Estimates, from a fitted model

Columns: ML-estimated highest optical phonon frequency [cm-1]; ML-estimated polycrystalline bulk modulus [GPa]
ScFe12 = 340, 146
K2NaMnP6N6 = 1000, 58
KCuRh2 intermetallic = 280, 70
Pd2AsHO5 = 2000, 56
CaRu0.2Pt0.8O3 = 680, 165
SmOI (R-3m) = 460, 39.9
TaSn intermetallic = 240, 124
V4SiSe8 = 470, 72